Neural-network predictions for known or invented materials:

We ran an ML model of a learned potential on amorphous Ge52Sb7Te29Se12 and found that its density is 5.19 g/cm³.
We ran ML-r2SCAN on LaGaC<sub>6</sub> [P6/mmm, No. 191] and found that its plasma frequency is 5.67 eV.
When Cs<sub>3</sub>In<sub>3</sub>SiGe<sub>2</sub>Se<sub>8</sub>O<sub>4</sub> [Imm2, No. 44] is calculated with ML-r2SCAN, the formation energy is -1.30 eV per atom.
We ran ML-BEEF-vdW, on RPBE's structures on the (112) surface of Er4AlS2 [Cmcm] and found that its adsorption energy of H by BEEF-vdW is -1.03 eV.
When NbN(110) covered by CuAu(101) is calculated with ML-r²SCAN+rVV10 (remark: this method failed a lab check), the work of separation is 2.63 J/m².
When the (010) surface of InGaI4 [Pnna] is calculated with ML-r²SCAN+rVV10, the ionization energy is 6.06 eV.
When TaAsO<sub>4</sub> [I4<sub>1</sub>/amd, No. 141] is calculated with ML-PBE0, the static dielectric constant is 29.5.
When Ca<sub>5</sub>VIn<sub>2</sub>O<sub>13</sub> [C2/m, No. 12] (T = 300 K) is calculated with ML-r²SCAN+U, the isotopically pure lattice thermal conductivity is 3.04 W/(m K).